Estimated by a model fitted to DFT

When the Mn_Zr-N_O complex in HfZrO4 (Pc) (an ordered alloy) is calculated with ML-estimated HSE06, the energy gain upon Mn_Zr(-1) + N_O(-1) → Mn_Zr–N_O(-2) is 0.06 eV.